Estimates only: a machine-learned model predicted what each named method would give, and no value below is a calculation or measurement. Some random noise has been added.

The ML-estimated r2SCAN meta-GGA functional places the segregation energy (final minus initial energy as the dopant leaves the semiconductor interior for the best interface site) for the Cl_i defect where AuSn meets Si(110) (remark: an idealized interface) at -4.5 eV.
The entry for an interface between Sr and Si(110) containing substitutional B (remark: an idealized interface) records the ML-estimated r2SCAN meta-GGA dopant segregation energy as about -0.3 eV.
Property: interface segregation energy (lowest-energy interface site minus semiconductor bulk site); system: Ta₂Ni on Si(111) with Zn occupying one Si site at the interface (remark: an idealized interface); ML-estimated r2SCAN meta-GGA value: -1.4 eV.
The interfacial segregation energy (energy at the preferred interface site, taking the semiconductor interior as zero) that ML-estimated r2SCAN meta-GGA assigns to the B interstitial in the interfacial region of NiB/Si(110) (remark: an idealized interface) is -3.5 eV.
The entry for a single Fe interstitial at the interface of La on Ge(110) (remark: an idealized interface) records the ML-estimated r2SCAN meta-GGA segregation energy (energy change on moving the dopant from inside the semiconductor to its most stable interface site) as -2.5 eV.
Here the segregation energy (dopant energy at the best interface site minus that inside the semiconductor) for N at an interstitial site at the junction of Sc₅Si₃ (Mn5Si3 type) and SiGe(001) (remark: an idealized interface) is given by ML-estimated r2SCAN meta-GGA as about -2.8 eV.
ML-estimated r2SCAN meta-GGA segregation energy for one Al atom in an interstitial position where ScRh₃ meets Si(001) (remark: an idealized interface): -2.42 eV.
Result for a substitutional As atom sitting between the Pt₇Cu film and the Si(110) surface (remark: an idealized interface), ML-estimated r2SCAN meta-GGA level, interfacial segregation energy: -1.2 eV.
